1. a-Al0.8B0.2O0.33N0.78 on single-layer WS2: ML-r²SCAN with hybrid band edges (remark: a learned potential made the glass; this method failed a lab check) electron barrier 1.49 eV
2. B4 Tl2 Zr3 (P-6m2, no. 187): ML-DFT (r2SCAN) bulk modulus 132 GPa
3. monazite neodymium phosphate (010) surface: ML-DFT (r2SCAN) surface energy 0.70 J/m²
4. Zr3Ir/GaN(000-1) contact: ML-r²SCAN with HSE06 band edges (remark: this method failed a lab check) electron barrier 0.66 eV
5. Pd1 Ta1 Zn1 Zr1 (P2/c, no. 13): ML-DFT (r2SCAN) plasma frequency 3.85 eV
6. Ac3 Al1 O6 (Cmc2_1, no. 36): ML-HSE06, on the structure from r²SCAN electronic permittivity in HSE06 3.54
7. MnS (manganese sulfide) (F-43m, no. 216): ML-r²SCAN and HSE06 static dielectric constant 7.7
8. Pr2O2(TeO4) (P42mc), (211) surface, from the bulk band edges: ML-hybrid DFT (HSE06) (remark: 4f levels left out) ionization potential 7.30 eV
9. amorphous P56As23Se21: ML-r²SCAN+rVV10 (remark: a learned potential made the glass) formation energy 0.08 eV/atom
10. tetragonal Sn(110)/hexagonal Na3P(0001): ML-r²SCAN+rVV10 with HSE06 band edges (remark: this method failed a lab check) electron barrier 0.16 eV
11. amorphous titanium zirconium oxide (Zr/(Ti+Zr) = 0.19): ML-r²SCAN with HSE06's shift (remark: a learned potential made the glass; this method failed a lab check) estimated Tauc gap 4.06 eV
12. Cu3 Ga4 Hf2 (C2/m, no. 12): ML-DFT (r2SCAN) plasma frequency 4.10 eV
13. amorphous Al69Si19B12 oxynitride with 38% N: ML-DFT (r2SCAN) (remark: a learned potential made the glass) static dielectric constant 8.3
14. Ac1 Lu1 O3 (R-3c, no. 167), Ac and Lu on each other's sites, charge: 0: ML-DFT (r2SCAN) energy to exchange two nearby atoms 3.02 eV
15. MgZn2S3 (Imm2), N on S's site: ML-r²SCAN with HSE06 band edges (remark: further charges may be stable) transition level above valence band (0/-1) 0.75 eV
16. bcc niobium, dilute Rh solute: ML-DFT (r2SCAN) heat of solution from its element -1.41 eV
17. C3 Li1 Ta2 (010) surface (P2_12_12, no. 18): ML-DFT (r2SCAN) surface energy 1.61 J/m²
18. amorphous Ge31Ga22Se47: ML-r²SCAN+rVV10 (remark: a learned potential made the glass) density 4.88 g/cm³
19. La3 Mg4 Si4 (110) surface (Immm, no. 71): ML-DFT (r2SCAN) work function 2.91 eV
20. Al0.0625Ga0.9375As0.9375Sb0.0625/AlGaAs (Al content 56.25%) heterostructure, (001) orientation, at the in-plane lattice constant of GaAs: ML-HSE06+SOC (remark: this method failed a lab check) electron barrier from the first layer into the second 0.32 eV
21. Ba1 C1 Ni1 Ru2 (P4/mmm, no. 123): ML-hybrid DFT (HSE06) estimated band gap 0.00 eV
22. Co1 Ni1 Tb3 (C2/m, no. 12): ML-DFT (r2SCAN) (remark: 4f levels left out) estimated band gap 0.00 eV
23. Na3TaNb2O9 (P212121): ML-DFT (r2SCAN) electronic permittivity by r2SCAN 4.46
24. Pt6 Sn1 V1 (P4/mmm, no. 123): ML-DFT (r2SCAN) shear modulus 79 GPa